These calculated values have been blurred a little, so none is exact.

For a system consisting of nickel hopping between interstitial positions in cubic Sc2O3 (Ia-3, no. 206, bixbyite, q=0), the approximate r²SCAN 3D migration barrier is about 0.1 eV.
Approximate r²SCAN puts the 3D migration barrier for phosphorus hopping between interstitial positions in trigonal GeO2 (P3121, no. 152, α-quartz, q=-1) (remark: In r2SCAN a form with the displaced host atom further from the guest, or the host further rearranged, lies up to 0.3 eV below the lowest compact form) at about 2.03 eV.
System: argon hopping between interstitial positions in cubic C (Fd-3m, no. 227, diamond-cubic, q=0) (remark: At the highest saddle the closed shell isn't the lowest electronic state); functional: approximate HSE06; 3D migration barrier: about 2.6 eV.
For diffusion of oxygen-site chlorine via oxygen vacancies in monoclinic Ga2O3 (C2/m, no. 12, β-phase, q=+3) (remark: The guest and the vacancy have formal charges of one sign, so they may repel, and be kept together only by the definition), we find the approximate HSE06 barrier to migration in the [0 1 0] direction to be about 1.73 eV.
The approximate HSE06 3D migration barrier for Cr migration by the interstitial mechanism in BAs (F-43m, zinc-blende, charge 0) (remark: At the highest saddle the closed shell isn't the lowest electronic state; If the spin changes on the way, to 4 unpaired electrons, the barrier in r2SCAN could be as low as 1.86 eV; If the spin changes on the way, to 4 unpaired electrons, the barrier in HSE06 could be as low as 1.51 eV; If the spin changes on the way, to 2 unpaired electrons, the barrier in r2SCAN in the smaller cell could be as low as 2.58 eV) is about 3.50 eV.
For a system consisting of He migration by the interstitial mechanism in Pt (Fm-3m, fcc), the approximate r²SCAN 3D migration barrier is 0.06 eV.
For diffusion of oxygen-site nitrogen via oxygen vacancies in cubic MgO (Fm-3m, no. 225, rock-salt, q=+1), we find the approximate r²SCAN 3D migration barrier to be 2.7 eV.
